compound  symmetry  functional  predicted electronic band gap Eg with SOC included [eV]
Cu₂Rb₃CsP₂  Pm  ML-hybrid DFT (HSE06)  1.63